Surrogate-model predictions

Formula, Theory, Remark, Result
Fd-3m YIr2(110) grown on R-3 BiI3(01-12), surrogate r2SCAN+rVV10, this method failed a lab check: work of separation, separation work 1.9 J/m^2
TiN(001)/Mo2N(101), surrogate r2SCAN+rVV10, "this method has passed no lab check, and failed one on pairs that react", ideal work of separation (W_sep) 2.8 J/m^2
Pm-3m HoRh(110) grown on R-3m CdCl2(0001), surrogate r2SCAN+rVV10, this method failed a lab check: work of separation, separation work 0.7 J/m^2
Pm-3m TbMg(100) grown on Pnma Pd3B(001), surrogate r2SCAN+rVV10, -, separation work 3.5 J/m^2
Pm-3m TiRu(111) grown on P4/nmm BaHCl(001), surrogate r2SCAN+rVV10, this method failed a lab check: work of separation, separation work 0.8 J/m^2
Fm-3m LaBi(100) grown on Pm-3m Ti3InN(100), surrogate r2SCAN+rVV10, -, separation work 1.4 J/m^2
P6/mmm YCu5(10-10) grown on R-3m Ge4As2Te7(0001), surrogate r2SCAN+rVV10, this method failed a lab check: work of separation, separation work 1.6 J/m^2
R-3m Bi4Se3(0001) grown on Cmcm V2B3(111), surrogate r2SCAN+rVV10, -, separation work 1 J/m^2
R-3m GaGeTe(0001) grown on P63/mmc YSF(0001), surrogate r2SCAN+rVV10, -, separation work 0.3 J/m^2
Fm-3m Mg2Ge(110) grown on Cc Ga2Se3(010), surrogate r2SCAN+rVV10, -, separation work 1 J/m^2
Fm-3m Ba2MgWO6(110) grown on R-3m LiCoO2(10-14), surrogate r2SCAN+rVV10, -, separation work 1.1 J/m^2
Pnma ZrGe(010) grown on I4/mmm Hf3Te2(001), surrogate r2SCAN+rVV10, -, separation work 0.9 J/m^2
P6/mmm LaZn5(10-10) grown on R32 Ni3Se2(10-11), surrogate r2SCAN+rVV10, -, separation work 2 J/m^2
P-3m1 PtSe2(0001) grown on I4/mmm Ca4P2O(001), surrogate r2SCAN+rVV10, this method failed a lab check: work of separation, separation work 0.7 J/m^2
P6/mmm NbAu2(10-10) grown on R-3m Bi2Se3(0001), surrogate r2SCAN+rVV10, this method failed a lab check: work of separation, separation work 2 J/m^2
Cmce Ga(001) grown on I4/mmm Rb2HgO2(101), surrogate r2SCAN+rVV10, this method failed a lab check: work of separation, separation work 0.7 J/m^2